At the ML-r2SCAN+rVV10 level, a cubic FeCo(110)/orthorhombic Sc<sub>2</sub>Se<sub>3</sub>(001) junction shows an interface dipole of 0.62 eV.
At the ML-r2SCAN+rVV10 level, a cubic TiN(100)/rhombohedral ZnPdF<sub>6</sub>(0001) junction shows an interface dipole of -4.54 eV.
According to ML-r2SCAN+rVV10, a ZrSi2-type HfGe<sub>2</sub>(010)/orthorhombic SrCaSi(100) junction has an interface dipole of 2.60 eV.
According to ML-r2SCAN+rVV10, a hexagonal TiB<sub>2</sub>(10-12)/rhombohedral AgScO<sub>2</sub>(0001) junction has an interface dipole of 1.03 eV.
According to ML-r2SCAN+rVV10, a cubic CdTe(110)/rhombohedral KLaO<sub>2</sub>(0001) junction has an interface dipole of 1.93 eV.
At the ML-r2SCAN+rVV10 level, a bcc Ta(110)/tetragonal InGaAs<sub>2</sub>(100) [zincblende (110)] junction shows an interface dipole of 0.64 eV.
According to ML-r2SCAN+rVV10, a cubic BaF<sub>2</sub>(110)/cubic AlAs(110) junction has an interface dipole of -2.99 eV.
According to ML-r2SCAN+rVV10, an orthorhombic Sr<sub>3</sub>P<sub>4</sub>(110)/cubic BaSnO<sub>3</sub>(100) junction has an interface dipole of -0.27 eV.
At the ML-r2SCAN+rVV10 level, a cubic LaN(100)/tetragonal Ba<sub>4</sub>As<sub>2</sub>O(001) junction shows an interface dipole of -0.07 eV.
According to ML-r2SCAN+rVV10, a cubic TbHg(110)/cubic Ge(110) junction, coincidence cell 2 has an interface dipole of -1.00 eV.
According to ML-r2SCAN+rVV10, a rhombohedral IrF<sub>3</sub>(01-12)/tetragonal K<sub>2</sub>PdCl<sub>4</sub>(111) junction has an interface dipole of 2.35 eV.
At the ML-r2SCAN+rVV10 level, R-3 ZnSnF6(01-12) on P42/nmc ZrO2(101) shows an interface dipole of 1.10 eV.
At the ML-r2SCAN+rVV10 level, Cmcm TiSi2(001) on Pm-3m CsPbCl3(100), fit 2 shows an interface dipole of 0.29 eV.
According to ML-r2SCAN+rVV10, Pm-3m TiIr3(100) on I-42m Cu2CdSnS4(001) has an interface dipole of 0.22 eV.
At the ML-r2SCAN+rVV10 level, a cubic CdS(100)/tetragonal Si<sub>3</sub>Ge(210) [diamond structure (310)] junction shows an interface dipole of 0.16 eV.
At the ML-r2SCAN+rVV10 level, a tetragonal CdGeAs<sub>2</sub>(101)/hexagonal GaN(10-10) junction shows an interface dipole of -0.06 eV.
According to ML-r2SCAN+rVV10, a tetragonal FePt(101)/hexagonal BN(0001) junction has an interface dipole of 1.01 eV.
According to ML-r2SCAN+rVV10, a rock-salt LiF(100)/cubic ZrO<sub>2</sub>(110) junction has an interface dipole of -0.49 eV.
At the ML-r2SCAN+rVV10 level, a cubic K<sub>2</sub>Pt(110)/tetragonal CuGaSe<sub>2</sub>(110) junction shows an interface dipole of -2.48 eV.
According to ML-r2SCAN+rVV10, a tetragonal TiAl<sub>3</sub>(112)/monoclinic YNbO<sub>4</sub>(010) junction has an interface dipole of 0.32 eV.
At the ML-r2SCAN+rVV10 level, a cubic BaTe(100)/tetragonal BiOF(001) junction shows an interface dipole of 0.12 eV.
At the ML-r2SCAN+rVV10 level, I4/m Nb5Se4(110) on R-3m YOF(0001) shows an interface dipole of 0.70 eV.
At the ML-r2SCAN+rVV10 level, a rock-salt LiF(100)/tetragonal WO<sub>3</sub>(001) junction shows an interface dipole of -0.25 eV.
At the ML-r2SCAN+rVV10 level, Pbam PbZrO3(100) on Fm-3m AgCl(100) shows an interface dipole of -0.78 eV.